Surrogate-model predictions

| formula | space group | case | theory | result |
|---|---|---|---|---|
| 4H-SiC | - | Mn interstitial directly beside the Sc_Si substitutional defect | surrogate HSE06 | reaction energy gain for Sc_Si(-1) + Mn_i(0) → Sc_Si–Mn_i(-1) 0.58 eV |
| monoclinic ZrO2 | - | nearest-neighbour configuration of Be at an interstitial site and Nb at a site normally held by Zr | ML-HSE06 | association energy for Nb_Zr(0) + Be_i(+2) → Nb_Zr–Be_i(+2) 0.21 eV |
| m-HfO2 | - | Lu-on-Hf substitution and a single Ni interstitial side by side | ML-HSE06 | binding energy (positive if they attract) (Fermi level at mid-gap) 0.43 eV |
| alpha-Al2O3 | - | single P atom replacing Al directly beside the Sn-on-Al substitution | ML-predicted HSE06 | Fermi-level-dependent binding energy at the conduction band's bottom 0.37 eV |
| wurtzite GaN | P63mc | oxygen replacing a nitrogen atom beside a chlorine atom occupying a nitrogen site | estimated HSE06 | neutral binding energy 0.27 eV |